Neural-network predictions for known or invented materials.

* As49Se42Si9 glass: ML-r²SCAN+D3 (remark: a learned potential made the glass) ΔE_form -0.06 eV atom⁻¹
* Ni2Co3Ga7Li (C2/m, No. 12): ML-r2SCAN meta-GGA ħω_p (r²SCAN) 3.60 eV
* CuTiGe (Cmcm, No. 63): ML-r2SCAN meta-GGA plasma energy ħω_p 3.41 eV
* In in Al at 750 K: ML-r2SCAN meta-GGA GB segregation free energy -0.50 eV
* Ga2CaC16(021) surface (Cmmm, No. 65): ML-r2SCAN meta-GGA E_surf 1.02 J/m2
* crystalline OsPt/Al2O3 interface: ML-r2SCAN meta-GGA (remark: a learned potential made the glass; this method failed a lab check) effective work function of the metal on the dielectric 5.35 eV
* CoVHf (I4/mmm, No. 139): ML-r2SCAN meta-GGA plasma energy ħω_p 3.36 eV
* Pd6FeMn3(023) surface (Cm, No. 8): ML-RPBE E_ads(N) from RPBE 0.30 eV